Estimates from a network trained on simulations for materials that may not exist

Co4Al6O13 (I-43m), (100) surface, from the bulk band edges; ML-r²SCAN+U; E_vac − E_VBM: 6.8 eV
Zn2CdS3 (Fdd2), (131) facet, from the bulk band edges; ML-DFT (r2SCAN); E_vac − E_VBM: 6.3 eV
Sr6ZrO8 (Pmm2), (111) facet, from the bulk band edges; ML-hybrid DFT (HSE06); E_vac − E_VBM: 4.5 eV
LuBiS3 (R3c), (11-20) surface, from the bulk band edges; ML-hybrid DFT (HSE06); E_vac − E_VBM: 6.5 eV
Ba2Ag2NiS2Se2 (Pma2), (010) facet, from the bulk band edges; ML-DFT (r2SCAN); E_vac − E_VBM: 5.0 eV
MnW2O5 (C2/c), (001) facet, from the bulk band edges; ML-r²SCAN+U; E_vac − E_VBM: 4.9 eV
RaTi(AsO4)2 (C2/m), (001) surface, from the bulk band edges; ML-hybrid DFT (HSE06); E_vac − E_VBM: 5.7 eV
Pb2HfTiO6 (P4mm), (110) facet, from the bulk band edges; ML-hybrid DFT (HSE06); E_vac − E_VBM: 6.0 eV
AuZn2FrS4 (I-42m), (101) facet, from the bulk band edges; ML-hybrid DFT (HSE06); E_vac − E_VBM: 5.2 eV
SrLa2O4 (R-3m), (0001) facet, from the bulk band edges; ML-r²SCAN+rVV10; E_vac − E_VBM: 5.0 eV
Sc2CrF8 (C2/m), (001) facet, from the bulk band edges; ML-r²SCAN+U; E_vac − E_VBM: 5.3 eV
KTb(CO3)2 (C2/c), (001) facet, from the bulk band edges; ML-DFT (r2SCAN) (remark: 4f levels left out); E_vac − E_VBM: 7.0 eV
CaAlO(AsO4) (C2/c), (001) facet, from the bulk band edges; ML-hybrid DFT (HSE06); E_vac − E_VBM: 7.9 eV
dicesium oxide (Fm-3m), (331) facet, from the bulk band edges; ML-r²SCAN+rVV10; E_vac − E_VBM: 1.9 eV
Sr8Fe3As2PO20 (Cmmm), (110) facet, from the bulk band edges; ML-r²SCAN+U; E_vac − E_VBM: 3.9 eV
aluminium nitride (Fm-3m), (100) facet, from the bulk band edges; ML-DFT (r2SCAN); E_vac − E_VBM: 4.8 eV